All values below are estimates from a machine-learned model of what the named method would give, not calculations or measurements. Some random noise has been added.

The value we adopt for the ML-estimated HSE06 complex binding energy (neutral defects, positive if bound) of the germanium-titanium pair (Ge_Hf–Ti_Hf) in hafnon (HfO₄Si) is 0.51 eV.
The entry for an added Cr atom on top of the layer and Si on the Mo sublattice on neighbouring sites in MoS2 monolayer records the ML-estimated HSE06 neutral-pair binding energy (positive when the pair is more stable than its separate neutral parts) as 4.0 eV.
At the ML-estimated HSE06 level, the binding energy Eb (neutral pair from neutral constituents, isolated defects minus complex) for a complex of an iron interstitial and nitrogen incorporated on the oxygen sublattice in θ-Al2O3 (C2/m) is 4.76 eV.
The ML-estimated HSE06 result for the binding energy (positive if they attract) (between neutral defects) of a defect pair of a nitrogen atom occupying an oxygen lattice site and a lanthanum atom occupying an yttrium lattice site (NO–LaY) in C-type Y2O3 is -0.1 eV.
The ML-estimated HSE06 prediction for the pair binding energy for neutral defects (energy cost of separating the pair) of Sc on La's site next to Ta on La's site in rhombohedral LaAlO3 (R-3c) is 0.7 eV.
